Estimates, from a fitted model

# ML-estimated band gap [eV]; ML-estimated total thermal conductivity [W m⁻¹ K⁻¹]
Cu2TiYb3K2Se8: 0.9 0.91
BiGdSe2O9: 3.9 1.46
AgGaNa2Te3: 1.5 0.474
W2AgNbO7: 1.6 2.50
Cd3As1.66P0.34: 0.11 1.53
TiRb2Li2S4: 3.0 1.25
P63cm YMnCl3: 3.0 1.30
Sn2Ag3Cd13V3O26: 2.5 1.34
R3 HfTe2Se6: 0.9 0.82
Nb4Na2S4O19: 3.5 1.89
SnRb2I3Cl3: 1.9 0.51
Bi1.3Sb3.7IO7: 2.4 1.02
Sn0.95Pb0.05ClI: 2.9 0.53
ZrCaS2.44O0.56: 2.4 2.00
AgGaSc4S8: 1.9 2.11
Ba3Sn0.56Bi2.44Se8: 0.75 0.434